Learned estimates of DFT results for possibly hypothetical materials (not first-principles results)

the samarium disilicate (1 0 -1) surface (#14) was studied in ML-r²SCAN (remark: 4f levels left out), where its VBM depth below vacuum equals 6.59 eV. Within ML-r2SCAN+U and HSE06, Mn2Na3RbF9 (#2) is found to have an electronic part of the relative permittivity (ε_el) of 2.14.